Surrogate-model predictions

diamond, Al at a site normally held by C with the Li interstitial as its nearest neighbour
functional: estimated HSE06
neutral binding energy: 5.63 eV

wurtzite GaN, cadmium in place of one gallium atom paired with tungsten replacing a gallium atom
functional: estimated HSE06
charge-neutral pair binding energy: 3.09 eV

Y2O3, Cu atom at an interstitial site, q = -1, bixbyite
functional: surrogate HSE06
diffusion barrier: 0.98 eV

zinc-blende GaP, Li_i-N_i pair
functional: ML-HSE06
binding energy (positive if they attract) (between neutral defects): 2.18 eV

HfO2 [Pca21], La on Hf's site next to interstitial K
functional: ML-predicted HSE06
binding energy (positive if they attract) (La_Hf(-1) + K_i(+1) → La_Hf–K_i(0)): 0.36 eV

silicon, Ni interstitial and P substituting for Si side by side
functional: ML-predicted HSE06
binding energy (positive if they attract) (Fermi level at the valence band's top): -0.08 eV

BAs [F-43m], Ru in interstitial configuration carrying total charge +4, zinc-blende
functional: estimated r2SCAN
migration energy: 2.87 eV

β-Ga2O3, first-neighbour pair formed by As occupying one O site and Mo on the Ga sublattice
functional: ML-estimated HSE06
neutral-state association energy: 1.53 eV

wurtzite ZnO, nearest-neighbour pair of one Zn atom in an interstitial position and the Li_Zn substitutional defect
functional: estimated HSE06
binding energy (positive if they attract) (between neutral defects): 4.71 eV

bixbyite In2O3 [Ia-3], nearest-neighbor pair of beryllium at an indium site and a silver atom occupying an indium site
functional: estimated HSE06
binding energy, neutral complex from neutral partners: 1.08 eV

wurtzite AlN [P63mc], single Hf atom replacing Al paired with substitutional Mn on the Al site at nearest-neighbour distance
functional: ML-predicted HSE06
remark: shallow levels aren't counted
(+3/+2) level measured from the valence band maximum: 0 eV

LaAlO3, interstitial Si with charge +4, rhombohedral
functional: surrogate r2SCAN
long-range migration barrier: 2.58 eV